compound & theory & remark & separation energy per unit area [J/m2] \\
\hline
LiTaCl$_{6}$ (2L) & ML-r2SCAN+rVV10 & this method failed a lab check & 0.212 \\
TiGeTe (2L) & ML-r2SCAN+rVV10 & this method failed a lab check & 0.462 \\